Predictions of a model fitted to DFT for possibly hypothetical materials (not first-principles results).

## trirutile magnesium antimonate(110) surface
an ML model of the study of adsorption in HSE06 (starting from r2SCAN+rVV10's structures) results
CO adsorption energy (HSE06): -0.78 eV

## HfNbSi2SbSe (P4/nmm)
ML-r2SCAN+rVV10 results
ΔHf: -0.77 eV atom⁻¹